Rough figures, taken from calculations and perturbed at random.

The approximate PBE0 functional places the (2−/3−) thermodynamic transition level above the valence band edge for Mg incorporated on the Zr sublattice paired with Nb incorporated on the Zr sublattice in monoclinic O₂Zr at about 4.8 eV.
Checked the approximate PBE0 (−/2−) thermodynamic transition level above the valence band edge for Ti incorporated on the Hf sublattice paired with a vacant Hf site in polar orthorhombic HfO₂ (Pca2₁) (remark: the host may rearrange around Ti_Hf–v_Hf(-1); Ti_Hf–v_Hf can rearrange into a lower defect) and got about 1.9 eV.
Applied to B incorporated on the Be sublattice paired with a vacant O site in wurtzite BeO (remark: B_Be–v_O can rearrange into a lower defect), approximate HSE gives the (+/−) thermodynamic transition level above the valence band edge as about 7.2 eV.
Entry for N incorporated on the O sublattice paired with Sr incorporated on the Hf sublattice in monoclinic HfO₂ (P2₁/c): approximate r²SCAN (3+/2+) thermodynamic transition level above the valence band edge = about 0.36 eV.
For Be incorporated on the Si sublattice paired with interstitial H in 4H-CSi, we find the approximate HSE (0/−) thermodynamic transition level above the valence band edge to be 0.28 eV.
Approximate r²SCAN (0/−) thermodynamic transition level above the valence band edge for substitutional B paired with substitutional In in Si-I: about 0.28 eV.
Estimated (−/2−) thermodynamic transition level above the valence band edge for Hf incorporated on the La sublattice paired with Sr incorporated on the La sublattice in hexagonal La₂O₃ (P3̄m1) (approximate HSE): 5.15 eV.
